Estimates for ideal, clean interfaces

crystal	method	remark	result
Pm$\bar{3}$m HoTl(100)/Pa$\bar{3}$ CoS$_2$(100) interface	ML-estimated r2SCAN+rVV10	-	work per unit area to separate the interface into two free surfaces 4.2 J m-2
Ibam Ti$_6$Ge$_5$(011)/P6$_3$/mcm Zr$_5$Al$_3$C(10$\bar{1}$1) interface	ML-estimated r2SCAN+rVV10	-	work per unit area to separate the interface into two free surfaces 3.27 J m-2
Fd-3m YRh2(110) on P-3m1 Co2AlSi2(11-20)	ML-estimated r2SCAN+rVV10	-	work per unit area to separate the interface into two free surfaces 3.57 J m-2
Pm$\bar{3}$m HfRu(110)/Fm$\bar{3}$m ScB$_{12}$(111) interface	ML-estimated r2SCAN+rVV10	-	work per unit area to separate the interface into two free surfaces 5.34 J m-2
P6/mmm SrAg$_5$(0001)/P6/mmm BaAg$_5$(0001) interface	ML-estimated r2SCAN+rVV10	-	work per unit area to separate the interface into two free surfaces 2.08 J m-2
Fm-3m LaH2(111) on I-42d CdGeAs2(110)	ML-estimated r2SCAN+rVV10	this method failed a lab check: work of separation	work per unit area to separate the interface into two free surfaces 1.67 J m-2
Fdd2 Ag2O3(010) on Fm-3m Cs2PtCl6(110)	ML-estimated r2SCAN+rVV10	-	work per unit area to separate the interface into two free surfaces 0.54 J m-2
Cmcm Y$_3$Ge$_4$(001)/Fm$\bar{3}$m Au(111) interface	ML-estimated r2SCAN+rVV10	-	work per unit area to separate the interface into two free surfaces 2.34 J m-2
Pnma Pt$_2$Ge$_3$(001)/P6$_3$/mmc Lu(10$\bar{1}$0) interface	ML-estimated r2SCAN+rVV10	-	work per unit area to separate the interface into two free surfaces 4.08 J m-2
Pnma Ni$_2$Si(101)/R$\bar{3}$m Bi$_4$Te$_3$(10$\bar{1}$4) interface	ML-estimated r2SCAN+rVV10	this method failed a lab check: work of separation	work per unit area to separate the interface into two free surfaces 1.63 J m-2
I4/mmm TiH$_2$(101)/P2$_1$2$_1$2$_1$ Ag$_2$GeO$_3$(010) interface	ML-estimated r2SCAN+rVV10	this method failed a lab check: work of separation	work per unit area to separate the interface into two free surfaces 1.86 J m-2
Pm-3m ScPt(110) on F-43m GaN(110)	ML-estimated r2SCAN+rVV10	this method failed a lab check: work of separation	work per unit area to separate the interface into two free surfaces 3.59 J m-2
Sb(0001)/orthorhombic perovskite-structured LaInO$_3$(010) stack	ML-estimated r2SCAN+rVV10	this method failed a lab check: a work of adhesion's change between two substrates	reversible work per unit area to separate the interface into two free surfaces 1.16 J m-2
P4/mmm TiAl(101)/C2/c SnNb$_2$O$_6$(100) interface	ML-estimated r2SCAN+rVV10	this method failed a lab check: work of separation	work per unit area to separate the interface into two free surfaces 1.01 J m-2
Pnma Ni$_2$Si(100)/R$\bar{3}$m Bi$_4$Se$_3$(0001) interface	ML-estimated r2SCAN+rVV10	-	work per unit area to separate the interface into two free surfaces 1.59 J m-2
P6$_3$/mmc C(0001)/Fm$\bar{3}$m ScS(100) interface	ML-estimated r2SCAN+rVV10	-	work per unit area to separate the interface into two free surfaces 0.38 J m-2